## rhodium containing dissolved phosphorus at 650 kelvin
ML-DFT-r2SCAN results
free energy of segregation to grain boundaries: -1.47 eV

## As in Cu at 800 K
ML-DFT-r2SCAN results
free energy of segregation to grain boundaries: -0.58 eV

## Pb in Ag at 600 K
ML-DFT-r2SCAN results
free energy of segregation to grain boundaries: -0.30 eV

## rhodium containing dissolved strontium at 900 kelvin
ML-DFT-r2SCAN results
free energy of segregation to grain boundaries: -1.80 eV

## W in Al at 750 K
ML-DFT-r2SCAN results
free energy of segregation to grain boundaries: -0.35 eV

## platinum containing dissolved lithium at 500 kelvin
ML-DFT-r2SCAN results
free energy of segregation to grain boundaries: 0.00 eV

## silver containing dissolved mercury at 500 kelvin
ML-DFT-r2SCAN results
free energy of segregation to grain boundaries: -0.14 eV

## O in Al at 450 K
ML-DFT-r2SCAN results
free energy of segregation to grain boundaries: -0.35 eV

## nickel containing dissolved cadmium at 400 kelvin
ML-DFT-r2SCAN results
free energy of segregation to grain boundaries: -0.75 eV

## iridium containing dissolved oxygen at 400 kelvin
ML-DFT-r2SCAN results
free energy of segregation to grain boundaries: -1.45 eV

## copper containing dissolved germanium at 550 kelvin
ML-DFT-r2SCAN results
free energy of segregation to grain boundaries: -0.39 eV

## silver containing dissolved iodine at 600 kelvin
ML-DFT-r2SCAN results
free energy of segregation to grain boundaries: -0.63 eV

## tantalum containing dissolved zinc at 750 kelvin
ML-DFT-r2SCAN results
free energy of segregation to grain boundaries: -0.81 eV

## Ga dissolved in Co (hcp) at 650 K
ML-DFT-r2SCAN results
free energy of segregation to grain boundaries: -0.17 eV

## aluminum containing dissolved thallium at 400 kelvin
ML-DFT-r2SCAN results
free energy of segregation to grain boundaries: -0.77 eV

## aluminum containing dissolved thallium at 550 kelvin
ML-DFT-r2SCAN results
free energy of segregation to grain boundaries: -0.76 eV

## Mn dissolved in Co (hcp) at 750 K
ML-DFT-r2SCAN results
free energy of segregation to grain boundaries: -0.22 eV

## rhodium containing dissolved arsenic at 900 kelvin
ML-DFT-r2SCAN results
free energy of segregation to grain boundaries: -0.83 eV

## silver containing dissolved hafnium at 850 kelvin
ML-DFT-r2SCAN results
free energy of segregation to grain boundaries: -0.08 eV

## copper containing dissolved titanium at 450 kelvin
ML-DFT-r2SCAN results
free energy of segregation to grain boundaries: -0.46 eV

## tungsten containing dissolved gallium at 550 kelvin
ML-DFT-r2SCAN results
free energy of segregation to grain boundaries: -1.01 eV

## copper containing dissolved calcium at 850 kelvin
ML-DFT-r2SCAN results
free energy of segregation to grain boundaries: -1.33 eV

## Ga in Co at 500 K
ML-DFT-r2SCAN results
free energy of segregation to grain boundaries: -0.20 eV

## gold containing dissolved tin at 800 kelvin
ML-DFT-r2SCAN results
free energy of segregation to grain boundaries: -0.32 eV